Estimates, from a fitted model

For each compound: ML-estimated ionization energy [eV]; ML-estimated thermal conductivity κ [W/(cm K)]
GaP0.7Sb0.3 5.50 0.15
RbHg2I5 6.39 0.0030
ZrS1.76Se0.24 6.78 0.046
SeI2 (space group C2/m) 5.93 0.009
TeCl2 6.64 0.012
Dy10O19 6.24 0.057
LiTl2MoF6 5.04 0.010
GdI3Cl6 7.26 0.0075
Ca4TiP2O11 7.08 0.021
SnCBr3N2F5 8.01 0.010
CuBaSeI 5.03 0.0061
Be2BaAs2 3.82 0.042
AgBaSeF (space group P4/nmm) 4.83 0.012
Te0.08Kr0.92 9.38 0.016
SrPCSCl 6.50 0.012
C0.96Cl0.04 4.88 0.78
TeH6CNCl3 (space group Pc) 6.36 0.010
SnH5CCl3F2 7.82 0.0076
Zn0.47Al1.53N2 6.41 0.28
ZrS0.9Se1.1 6.48 0.063
KLi2InS3 5.90 0.017